crystal, theory, remark, result
"SrSn0.75Ti0.25O3–La0.5Bi0.5ScO3 heterointerface, coherently strained to (001)-oriented SrTiO3", an ML model of a dielectric-dependent hybrid with spin–orbit coupling, this method failed a lab check, conduction band lineup (La0.5Bi0.5ScO3 measured from SrSn0.75Ti0.25O3) -0.32 eV
PbHfO3/NaNb0.5Sb0.5O3 on PbZrO3(001), an ML model of a dielectric-dependent hybrid with spin–orbit coupling, this method failed a lab check, conduction band lineup (NaNb0.5Sb0.5O3 measured from PbHfO3) -0.65 eV